Estimated by a model fitted to DFT

1. P6_3mc MoN (11-20)/Pm-3m TaIr3 (111) junction: estimated r²SCAN+rVV10 work of separation 4.47 J/m²
2. Fd-3m PrPt2 (111)/P6_3mc BeO (0001)A junction: estimated r²SCAN+rVV10 (remark: this method failed a lab check: work of separation) work of separation 2.44 J/m²
3. I4/mcm CoSn2 (101)/P-3m1 BaMg2Sb2 (0001) junction: estimated r²SCAN+rVV10 (remark: this method failed a lab check: work of separation) work of separation 0.81 J/m²
4. P6/mmm LaGa2(10-11) on P-3m1 SiTe2(0001): estimated r²SCAN+rVV10 work of separation 1.27 J/m²
5. R-3c Ti2O3 (0001)/R-3c CaCO3 (0001) junction: estimated r²SCAN+rVV10 (remark: this method failed a lab check: work of separation) work of separation 1.3 J/m²
6. P6/mmm YB2(11-20) on I4/mmm ZrAl3(001): estimated r²SCAN+rVV10 work of separation 2.6 J/m²
7. Pm-3m PrMg (100)/Pm-3m YB6 (110) junction: estimated r²SCAN+rVV10 work of separation 3.29 J/m²
8. Pm-3m CoAl (110)/Fm-3m Rb2SnCl6 (110) junction: estimated r²SCAN+rVV10 (remark: this method failed a lab check: work of separation) work of separation 0.79 J/m²